Estimates for ideal, clean interfaces

formula & method & remark & work of separation [J/m²] \\
\hline
Co (0001) [P6$_{3}$/mmc] on ZrB$_{12}$ (100) [Fm-3m] & surrogate r2SCAN+rVV10 & - & 4.37 \\
Pbcn FeAl3Si2(110) on R-3m RbLaS2(10-14) & surrogate r2SCAN+rVV10 & this method failed a lab check: work of separation & 0.82 \\
NaBiO$_{3}$ (0001) [R-3] on RbO (011) [Immm] & surrogate r2SCAN+rVV10 & - & 0.81 \\
P63/mmc Pm(0001) on P-3m1 PtSe2(0001) & surrogate r2SCAN+rVV10 & - & 2.51 \\